Predictions of a model fitted to DFT for real and hypothetical materials (not first-principles results).

## strontium lanthanum tantalum nitride Sr₃LaTa₄N₈ in Pmm2
ML-r2SCAN meta-GGA results
estimated band gap: 0.00 eV

## melt-quenched amorphous B₅₈C₃₃N₉ (density 2.397 g/cm³)
ML-r2SCAN+rVV10 results
remark: a learned potential made the glass
formation energy: 0.13 eV/atom

## Gd3MnAlO7 in P63
ML-r2SCAN and HSE06 results
electronic permittivity: 3.97

## MgSc₆BeSe₁₁O₃₆ in Pna2₁
ML-r2SCAN meta-GGA results
static dielectric constant: 9.5